Estimates for ideal, clean interfaces

{"compound": "film of hexagonal Co(10-10) on RbNdSe2(10-11)", "method": "surrogate r2SCAN+rVV10", "remark": "this method failed a lab check: work of separation", "work of separation [J/m²]": 1.04}
{"compound": "film of TiC(100) on NbPd3(101)", "method": "surrogate r2SCAN+rVV10", "work of separation [J/m²]": 3.11}